# Surrogate-model predictions for known or invented materials

According to ML-DFT (r2SCAN), the (111) surface of Sc6Pt7Ga16 (Fm-3m) has a surface energy of 1.2 J/m².